# Estimates from a network trained on simulations for real and hypothetical materials

Within ML-DFT (r2SCAN), BiNi$_{2}$SbO$_{6}$ (R3, no. 146) is found to have a conduction-band effective mass of 1.42 m₀. Within ML-DFT (r2SCAN), CeAuAl (P63/mmc) is found to have an unscreened plasma frequency of 3.07 eV.